Values estimated by a neural network for known or invented materials (not calculations)

When NaLiCa2Cl6 (R3, rhombohedral) is calculated with ML-r2SCAN with spin–orbit coupling, the spin splitting ΔCB is 0 meV.
When RbMg4PSb2 (P4/mmm) is calculated with ML-r2SCAN with spin–orbit coupling, the spin splitting ΔCB is 0 meV.
When Cs8Se4SO3F16 (Pnma, orthorhombic) is calculated with ML-r2SCAN with spin–orbit coupling, the spin splitting ΔCB is 0 meV.
We ran ML-r2SCAN with spin–orbit coupling on LiSr2AgP2 (P-6m2, hexagonal) and found that its spin splitting ΔCB is 0 meV.
When Cs3Ag(PO4)2 (C2/m, monoclinic) is calculated with ML-r2SCAN with spin–orbit coupling, the spin splitting ΔCB is 0 meV.
We ran ML-r2SCAN with spin–orbit coupling on Sb2CPH3F14 (P21/m, monoclinic) and found that its spin splitting ΔCB is 0 meV.
When As2CNH3F14 (P21/m) is calculated with ML-r2SCAN with spin–orbit coupling, the spin splitting ΔCB is 0 meV.
We ran ML-r2SCAN with spin–orbit coupling on Ga(OH)3 (P212121, orthorhombic) and found that its spin splitting ΔCB is 0 meV.
We ran ML-r2SCAN with spin–orbit coupling on YF3 (Pnma, orthorhombic) and found that its spin splitting ΔCB is 0 meV.
We ran ML-r2SCAN with spin–orbit coupling on RbAgGa2Cl8 (P-3, trigonal) and found that its spin splitting ΔCB is 0 meV.
When SrAgP (P63/mmc, hexagonal) is calculated with ML-r2SCAN with spin–orbit coupling, the spin splitting ΔCB is 0 meV.
We ran ML-r2SCAN with spin–orbit coupling on Au2InAlTe4 (I-4, tetragonal) and found that its spin splitting ΔCB is 1 meV.
When C12H21N2HfS (P-1, triclinic) is calculated with ML-r2SCAN with spin–orbit coupling, the spin splitting ΔCB is 0 meV.
We ran ML-r2SCAN with spin–orbit coupling on CsLaIn2I6 (C2/m, monoclinic) and found that its spin splitting ΔCB is 0 meV.
When SrO2N (C2/m, monoclinic) is calculated with ML-r2SCAN with spin–orbit coupling, the spin splitting ΔCB is 0 meV.
When YOsH5 (Cmcm, orthorhombic) is calculated with ML-r2SCAN with spin–orbit coupling, the spin splitting ΔCB is 0 meV.
We ran ML-r2SCAN with spin–orbit coupling on P3O6(SbO4) (P-4m2, tetragonal) and found that its spin splitting ΔCB is 0 meV.
We ran ML-r2SCAN with spin–orbit coupling on Mg3BeS4 (P-43m) and found that its spin splitting ΔCB is 0 meV.
We ran ML-r2SCAN with spin–orbit coupling on C8H20Cl2N2O3Pt (P-1, triclinic) and found that its spin splitting ΔCB is 0 meV.
We ran ML-r2SCAN with spin–orbit coupling on K2GeO2 (P212121) and found that its spin splitting ΔCB is 1 meV.
When Rb2GeBr4F2 (C2/m, monoclinic) is calculated with ML-r2SCAN with spin–orbit coupling, the spin splitting ΔCB is 0 meV.
We ran ML-r2SCAN with spin–orbit coupling on CsGaWO2(TaO4)2 (P1) and found that its spin splitting ΔCB is 17 meV.
We ran ML-r2SCAN with spin–orbit coupling on Cs3Na2Cl5 (Immm) and found that its spin splitting ΔCB is 0 meV.
We ran ML-r2SCAN with spin–orbit coupling on Rb4Zn2SnGe (P1) and found that its spin splitting ΔCB is 1 meV.
When W(SbO3)2 (C2/m, monoclinic) is calculated with ML-r2SCAN with spin–orbit coupling, the spin splitting ΔCB is 0 meV.
We ran ML-r2SCAN with spin–orbit coupling on MgCa3F8 (Pm-3m, cubic) and found that its spin splitting ΔCB is 0 meV.
We ran ML-r2SCAN with spin–orbit coupling on Ag2HgGeSeS3 (Cm) and found that its spin splitting ΔCB is 1 meV.
We ran ML-r2SCAN with spin–orbit coupling on KLi3Ag4Ge4O8 (Iba2) and found that its spin splitting ΔCB is 0 meV.
We ran ML-r2SCAN with spin–orbit coupling on K4Ca2SnGe (Amm2, orthorhombic) and found that its spin splitting ΔCB is 0 meV.
We ran ML-r2SCAN with spin–orbit coupling on K2GeTe3O12 (R-3m, rhombohedral) and found that its spin splitting ΔCB is 0 meV.
We ran ML-r2SCAN with spin–orbit coupling on K2Cu2TiTe4 (C222, orthorhombic) and found that its spin splitting ΔCB is 0 meV.
When CsInMo2O8 (P-3m1, trigonal) is calculated with ML-r2SCAN with spin–orbit coupling, the spin splitting ΔCB is 0 meV.